ZnSnN2 (space group Pna21), at 300 K | ML-r2SCAN | phonon thermal conductivity of the isotopically pure crystal: 52 W/(m·K)
V₄O₅(AsO₄)₂ (space group P1), for T = 300 K | ML-r2SCAN | phonon thermal conductivity of the isotopically pure crystal: 4.6 W/(m·K)
RaCd₇O₈ (space group I4/m), for T = 300 K | ML-r²SCAN+rVV10 | phonon thermal conductivity of the isotopically pure crystal: 2.41 W/(m·K)
Ni₆TiO₈ (space group Fm3̄m), for T = 300 K | ML-r2SCAN | phonon thermal conductivity of the isotopically pure crystal: 12.9 W/(m·K)